Surrogate-model predictions

cubic diindium trioxide, vanadium interstitial defect next to hafnium replacing indium by ML-predicted hybrid DFT (HSE06) (remark: shallow levels aren't counted) → (3+/2+) CTL below the CBM 0.62 eV